At the ML-r2SCAN level, the magnesium aluminum boride MgAl<sub>2</sub>B<sub>28</sub> [P1] shows a mean electron effective mass of 0.78 m_e.

According to ML-r2SCAN, NaP<sub>2</sub>S<sub>4</sub> [Imm2] has a mean electron effective mass of 1.25 m_e.

At the ML-r²SCAN+U level, Ba<sub>8</sub>Sr<sub>8</sub>Se<sub>3</sub>O<sub>21</sub> [C2] shows a mean electron effective mass of 1.75 m_e.

According to ML-r²SCAN+rVV10, HgBe2In2I6 [P321] has a mean electron effective mass of 0.74 m_e.

According to ML-r²SCAN+rVV10, the rubidium silver zirconium telluride RbAg<sub>3</sub>ZrTe<sub>4</sub> [P-43m] has a mean electron effective mass of 1.01 m_e.

According to ML-r²SCAN+rVV10, InGa3(BO3)4 [C2] has a mean electron effective mass of 0.47 m_e.

At the ML-r²SCAN, without spin-orbit coupling, over all directions level, Sr<sub>3</sub>Am<sub>2</sub>As<sub>8</sub>O<sub>26</sub> [C2/m] shows a mean electron effective mass of 21.5 m_e.

At the ML-r²SCAN+rVV10 level, RbMgSbCl<sub>6</sub> [P312] shows a mean electron effective mass of 1.73 m_e.

At the ML-r2SCAN level, the lanthanum vanadium tungsten oxide La<sub>2</sub>V<sub>3</sub>W<sub>7</sub>O<sub>30</sub> [P2<sub>1</sub>/c] shows a mean electron effective mass of 7.3 m_e.

At the ML-r2SCAN level, the cesium bismuth fluoride CsBi<sub>2</sub>F<sub>7</sub> [Cmmm] shows a mean electron effective mass of 0.77 m_e.

According to ML-r2SCAN, Zn<sub>2</sub>SnO<sub>4</sub> (dizinc stannate) [Pbam] has a mean electron effective mass of 0.233 m_e.

According to ML-r²SCAN+rVV10, Rb<sub>3</sub>As<sub>2</sub>Br<sub>6</sub>Cl<sub>3</sub> [Pc] has a mean electron effective mass of 0.68 m_e.

According to ML-r2SCAN, CsPbClF<sub>2</sub> [Cmcm] has a mean electron effective mass of 0.80 m_e.

At the ML-r2SCAN level, Ag<sub>2</sub>W<sub>3</sub>O<sub>9</sub>(SeO<sub>3</sub>) [P2<sub>1</sub>/c] shows a mean electron effective mass of 3.4 m_e.

At the ML-r²SCAN+rVV10 level, C5H8PO4Tl [P21] shows a mean electron effective mass of 2.17 m_e.

According to ML-r2SCAN, Rb2MoO4 [C2/m] has a mean electron effective mass of 3.1 m_e.

At the ML-r²SCAN+rVV10 level, the sodium iridium selenide NaIrSe<sub>2</sub> [Fd-3m] shows a mean electron effective mass of 0.40 m_e.

According to ML-r²SCAN+U, MgMnGaO4 [P4122] has a mean electron effective mass of 3.5 m_e.

According to ML-r²SCAN+rVV10, the calcium protactinium antimonide Ca<sub>2</sub>PaSb<sub>3</sub> [Pna2<sub>1</sub>] has a mean electron effective mass of 3.7 m_e.

According to ML-r²SCAN+rVV10, the cesium rhodium sulfide Cs<sub>2</sub>Rh<sub>3</sub>S<sub>4</sub> [Fmmm] has a mean electron effective mass of 3.8 m_e.

According to ML-r2SCAN, BaTiGe3O9 [P-6c2] has a mean electron effective mass of 2.61 m_e.

At the ML-r²SCAN+rVV10 level, C<sub>7</sub>H<sub>8</sub>P<sub>2</sub>O<sub>4</sub>Mo [P-1] shows a mean electron effective mass of 6.6 m_e.

At the ML-r2SCAN level, the barium sodium vanadium oxide BaNa<sub>2</sub>V<sub>4</sub>O<sub>12</sub> [P4/nbm] shows a mean electron effective mass of 11.8 m_e.

At the ML-r²SCAN+rVV10 level, C<sub>20</sub>H<sub>14</sub>ClNO<sub>3</sub> [P-1] shows a mean electron effective mass of 8.2 m_e.

According to ML-r2SCAN, Ga<sub>3</sub>AsS<sub>3</sub> [Pmm2] has a mean electron effective mass of 0.211 m_e.

At the ML-r²SCAN+U level, the manganese aluminum vanadium oxide MnAlVO<sub>4</sub> [Imma] shows a mean electron effective mass of 3.2 m_e.

According to ML-r²SCAN+rVV10, PbIBr<sub>2</sub> [P-1] has a mean electron effective mass of 1.53 m_e.

According to ML-r²SCAN+rVV10, SeS<sub>2</sub> (selenium disulphide) [R3m] has a mean electron effective mass of 0.39 m_e.

At the ML-r²SCAN+U level, the titanium tin oxide Ti<sub>2</sub>SnO<sub>6</sub> [Imma] shows a mean electron effective mass of 1.22 m_e.

According to ML-r²SCAN+U, the magnesium platinum fluoride MgPtF<sub>6</sub> [C2] has a mean electron effective mass of 3.8 m_e.

According to ML-r²SCAN+U, Co<sub>8</sub>TeSe<sub>3</sub>Cl<sub>8</sub>O<sub>12</sub> [P2<sub>1</sub>/m] has a mean electron effective mass of 15.3 m_e.

According to ML-r2SCAN, the cesium potassium palladium fluoride CsK<sub>2</sub>PdF<sub>5</sub> [P4/mbm] has a mean electron effective mass of 34 m_e.